Surrogate-model predictions

* fluorite-type HgF2(110)/cubic K2PtCl6(110) junction: estimated r2SCAN+rVV10 work of separation 0.2 J/m²
* cubic Ni3Ge(111)/cubic YZn(100) junction: estimated r2SCAN+rVV10 work of separation 3.4 J/m²
* tetragonal CoSn2(110)/monoclinic Nb6C5(11-1) junction: estimated r2SCAN+rVV10 work of separation 2.7 J/m²
* hexagonal Zr(10-11)/hexagonal K3Sb(0001) junction: estimated r2SCAN+rVV10 (remark: this method failed a lab check: work of separation) work of separation 0.9 J/m²
* Fm-3m CaF2(111) on I4/mcm CsN3(100): estimated r2SCAN+rVV10 work of separation 0.4 J/m²
* trigonal SiTe2(10-10)/cubic NaBr(110) junction: estimated r2SCAN+rVV10 (remark: this method failed a lab check: work of separation) work of separation 0.1 J/m²
* I4/mmm WSi2(001) on I41/amd HfSiO4(101): estimated r2SCAN+rVV10 (remark: this method failed a lab check: work of separation) work of separation 1.3 J/m²
* cubic FeCo(110)/tetragonal MnF2(100) junction: estimated r2SCAN+rVV10 (remark: this method failed a lab check: work of separation) work of separation 1 J/m²
* hexagonal Dy(0001)/tetragonal ZrO2(101) junction: estimated r2SCAN+rVV10 (remark: this method failed a lab check: work of separation) work of separation 2.2 J/m²
* cubic LiBr(100)/cubic BaTe(100) junction: estimated r2SCAN+rVV10 work of separation 0.3 J/m²
* P3121 Se(10-10) on P-3m1 Ge2Sb2Te5(0001): estimated r2SCAN+rVV10 work of separation 0.2 J/m²
* cubic ScPt3(110)/tetragonal CuGaSe2(101) junction: estimated r2SCAN+rVV10 (remark: this method failed a lab check: work of separation) work of separation 2.1 J/m²